Surrogate-model predictions for real and hypothetical materials (not calculations)

When the graphite/1L tin diselenide contact is calculated with ML-r2SCAN+rVV10, the work of adhesion W_adh for rigid separation is 0.29 J m-2.

We ran ML-r2SCAN+rVV10 on monolayer Sb2Te3 on Cd(10-10) and found that its work of adhesion W_adh for rigid separation is 0.45 J m-2.

We ran ML-r2SCAN+rVV10 on the cobalt(0001)/1L palladium disulfide contact and found that its work of adhesion W_adh for rigid separation is 2.22 J m-2.

When the 1T-TaS2/1L bismuth oxyiodide contact is calculated with ML-r2SCAN+rVV10, the work of adhesion W_adh for rigid separation is 0.25 J m-2.